{"compound": "Ag4NiIn3Te8", "space_group": "P-4", "method": "ML-DFT (r2SCAN)", "tensile modulus [GPa]": 31.8}
{"compound": "Zn3Mo2O7", "space_group": "Immm", "method": "ML-r2SCAN+U", "largest on-site spin moment (sphere-integrated) [Bohr magnetons]": 1.07}
{"compound": "Ti8AuB8", "space_group": "Pmmn", "method": "ML-DFT (r2SCAN)", "crystal binding energy relative to isolated atoms [eV per atom]": 6.22}
{"compound": "Hf2FePtSb2", "space_group": "R3m", "method": "ML-hybrid DFT (HSE06)", "predicted SOC-corrected minimum direct gap [eV]": 1.87}
{"compound": "Y2NiMn", "space_group": "I4/mmm", "method": "ML-DFT (r2SCAN)", "d ln M/d ln V": 0.52}
{"compound": "VO3", "space_group": "P-1", "method": "ML-r2SCAN+U+rVV10", "largest on-site spin moment (sphere-integrated) [Bohr magnetons]": 0.69}
{"compound": "PaZrBiS", "space_group": "P-6c2", "method": "ML-r2SCAN+rVV10", "smallest principal plasma frequency [eV]": 1.54}
{"compound": "CsNdO2", "space_group": "P6_3/mmc", "method": "ML-DFT (r2SCAN)", "electron polaron coupling constant α": 2.47}
{"compound": "Ti2GaPt", "space_group": "P4/mmm", "method": "ML-DFT (r2SCAN)", "atomic volume [Å3/atom]": 15.6}
{"compound": "SiGe (Ge fraction 0.40625)/SiSn (Sn fraction 0.03125) interface on a (001) Si0.25Ge0.75 substrate", "method": "ML-HSE06 with spin–orbit coupling", "predicted band gap Eg of Si0.59375Ge0.40625 [eV]": 0.78}
{"compound": "Y2Cu", "space_group": "P4/mmm", "method": "ML-DFT (r2SCAN)", "smallest principal plasma frequency [eV]": 2.27}
{"compound": "MgSe/InAlP (In fraction 0.5625) interface on a (001) ZnTe substrate", "method": "ML-HSE06 with spin–orbit coupling", "predicted band gap Eg of In0.5625Al0.4375P [eV]": 1.55}
{"compound": "SmOF", "space_group": "Pnma", "method": "ML-DFT (r2SCAN)", "second-order elastic constant C11 [GPa]": 208}
{"compound": "C8H12N2O3", "space_group": "P-1", "method": "ML-r2SCAN with spin–orbit coupling", "r2SCAN gap with SOC [eV]": 3.50}
{"compound": "Sm(0001) [P6_3/mmc] on top of NiSi(001) [Pnma]", "method": "ML-r2SCAN+rVV10", "work function difference (Sm minus NiSi) [eV]": -1.26}
{"compound": "ScAsSe2S2", "space_group": "P-1", "method": "ML-r2SCAN+rVV10 and r2SCAN", "polaron effective mass mp* (holes) [m_0]": 1.28}
{"compound": "Li2GeOF4", "space_group": "Cc", "method": "ML-r2SCAN+U", "atomic volume [Å3/atom]": 10.24}
{"compound": "BiFeF8", "space_group": "C2/m", "method": "ML-DD-r2SCANH with spin-orbit coupling", "bandgap difference (lowest direct − fundamental, DD-r2SCANH) [eV]": 0.031}
{"compound": "calcium metagermanate (CaGeO3)", "space_group": "Pnma", "system": "H_{i}", "method": "ML-r2SCAN, against HSE06's band edges", "ionisation energy of the defect's deepest level with respect to the closer band edge [eV]": 0.275}
{"compound": "Ce2AlGe6", "space_group": "C2/m", "method": "ML-DFT (r2SCAN)", "second-order elastic constant C11 [GPa]": 134}
{"compound": "Fm-3m Pt(110) on P-3m1 Hf2N2S(0001)", "method": "ML-r2SCAN+rVV10", "minimum distance across the interface d_min [Å]": 2.04}
{"compound": "Sr2Co3PdGe4", "space_group": "P-4m2", "method": "ML-DFT (r2SCAN)", "atomic volume [Å3/atom]": 18.1}
{"compound": "SrRh3Ge", "space_group": "P6_3/mmc", "method": "ML-DFT (r2SCAN)", "Im ε_inter at ħω = 2 eV": 22.4}
{"compound": "Mg0.53Si0.34La0.13Ox glass", "method": "ML-r2SCAN+rVV10", "remark": "a learned potential made the glass", "average distance between bonded atoms [Å]": 2.010}